| formula | symmetry | method | result |
|---|---|---|---|
| MnCoNiGa | P42/mmc | ML-DFT (r2SCAN) | plasma frequency 5.28 eV |
| Mg3RuGa2 | Immm, No. 71 | ML-DFT (r2SCAN) | plasma frequency 4.63 eV |
| MoTiNi2P4 | Pmm2, No. 25 | ML-DFT (r2SCAN) | plasma frequency 2.90 eV |
| Cr6Co5Si2Pt4 | P3m1 | ML-DFT (r2SCAN) | plasma frequency 1.96 eV |
| InGa2Si6Sn2Bi2Pt3 | R3m, No. 160 | ML-DFT (r2SCAN) | plasma frequency 3.86 eV |
| Hf3Zr3Ti10Nb2Bi7 | Pmmm | ML-DFT (r2SCAN) | plasma frequency 1.99 eV |
| Al9Cu5Ag10 | Pma2, No. 28 | ML-DFT (r2SCAN) | plasma frequency 5.83 eV |
| Th2Zr3Nb5Mo5 | Im-3m, No. 229 | ML-DFT (r2SCAN) | plasma frequency 4.96 eV |
| Hf3Ti2N6 | P6_3/mmc, No. 194 | ML-DFT (r2SCAN) | plasma frequency 2.24 eV |
| AgZnSb | Fmmm | ML-DFT (r2SCAN) | plasma frequency 3.33 eV |
| Ba3Ru2Zn7 | Cmmm, No. 65 | ML-DFT (r2SCAN) | plasma frequency 2.50 eV |
| Ba6PuZn3Bi17 | I4mm | ML-r²SCAN+rVV10, from the Fermi surface | mean plasma frequency 3.18 eV |
| Fe3Rh | Immm | ML-DFT (r2SCAN) | plasma frequency 5.61 eV |
| ZrTaSi6 | Pc, No. 7 | ML-DFT (r2SCAN) | plasma frequency 3.23 eV |
| HfPdAl | P6_3mc, No. 186 | ML-DFT (r2SCAN) | plasma frequency 3.43 eV |
| Yb4NbRu11B8 | C2/m, No. 12 | ML-DFT (r2SCAN) | plasma frequency 2.12 eV |